Estimated by a model fitted to DFT

According to estimated r2SCAN+rVV10, CaF2-type NiSi2(110) grown on rhombohedral Fe2O3(01-12) (remark: this method failed a lab check: work of separation) has an interface separation energy of 1.3 J/m².
According to estimated r2SCAN+rVV10, matlockite-type BaHCl(001) grown on hexagonal CdS(11-20) has an interface separation energy of 0.3 J/m².
According to estimated r2SCAN+rVV10, NaCl-type HgPo(100) grown on body-centered cubic Mo(110) has an interface separation energy of 2.7 J/m².
At the estimated r2SCAN+rVV10 level, Fm-3m Co2FeSi(110) on F-43m GaN(110) (remark: this method failed a lab check: work of separation) shows an interface separation energy of 2.4 J/m².
According to estimated r2SCAN+rVV10, trigonal SrMg2As2(0001) grown on orthorhombic La2TiO5(001) has an interface separation energy of 1.5 J/m².
According to estimated r2SCAN+rVV10, tetragonal CoPt(101) grown on body-centered cubic Li(100) has an interface separation energy of 2.6 J/m².
At the estimated r2SCAN+rVV10 level, Pm-3m YbHg(110) on Pm-3m ErMg(110) shows an interface separation energy of 2.2 J/m².
According to estimated r2SCAN+rVV10, In(101) deposited on MoB(110) (remark: this method has passed no lab check, and failed one on pairs that react) has a work of interfacial separation per unit area of 2 J/m².
According to estimated r2SCAN+rVV10, hexagonal Pt2Ge(10-10) grown on M'-type GdTaO4(001) (remark: this method failed a lab check: work of separation) has an interface separation energy of 0.9 J/m².
At the estimated r2SCAN+rVV10 level, olivine-type BeAl2O4(100) grown on orthorhombic GdAlO3(110) shows an interface separation energy of 3 J/m².
According to estimated r2SCAN+rVV10, RuAl(110) deposited on HfGeO4(112) (remark: this method failed a lab check: a work of adhesion's change between two substrates) has a work of interfacial separation per unit area of 2.2 J/m².
At the estimated r2SCAN+rVV10 level, CaF2-type NiSi2(110) grown on MoSi2-type OsAl2(001) (remark: this method failed a lab check: work of separation) shows an interface separation energy of 2.3 J/m².
According to estimated r2SCAN+rVV10, delafossite PtCoO2(01-12) grown on tetragonal Cu2ZnGeS4(001) (remark: this method failed a lab check: work of separation) has an interface separation energy of 0.8 J/m².
According to estimated r2SCAN+rVV10, Co2Si-type Ni2Ge(101) grown on β-ZrMo2O8(001) (remark: this method failed a lab check: work of separation) has an interface separation energy of 0.7 J/m².
At the estimated r2SCAN+rVV10 level, Pt(111) deposited on LaGaO3(010) (remark: this method failed a lab check: a work of adhesion's change between two substrates) shows a work of interfacial separation per unit area of 2 J/m².
According to estimated r2SCAN+rVV10, Hf(0001) deposited on Sr-terminated SrMoO3(001) (remark: this method has passed no lab check, and failed one on pairs that react) has a work of interfacial separation per unit area of 1.8 J/m².
At the estimated r2SCAN+rVV10 level, cubic BaTe(100) grown on rhombohedral ZnTiO3(10-14) shows an interface separation energy of 0.7 J/m².
According to estimated r2SCAN+rVV10, Im-3m Ir3Ge7(100) on Pnma TiB(001) has an interface separation energy of 3.6 J/m².
At the estimated r2SCAN+rVV10 level, L12 TmIn3(111) grown on orthorhombic Nb5B6(010) shows an interface separation energy of 3.2 J/m².
At the estimated r2SCAN+rVV10 level, Pca21 HfO2(100) on R-3m NaHF2(01-12) shows an interface separation energy of 0.9 J/m².
At the estimated r2SCAN+rVV10 level, P63/mmc LaSeF(0001) on I4/mmm Sr4As2O(101) shows an interface separation energy of 1.2 J/m².
According to estimated r2SCAN+rVV10, hexagonal YGa2(0001) grown on cubic NdSe(100) has an interface separation energy of 1.6 J/m².
According to estimated r2SCAN+rVV10, trigonal Sc2C(0001) grown on hexagonal TaSi2(0001) has an interface separation energy of 3.6 J/m².
According to estimated r2SCAN+rVV10, Fm-3m ScB12(111) on Pmmn Ag3Sn(100) has an interface separation energy of 2.1 J/m².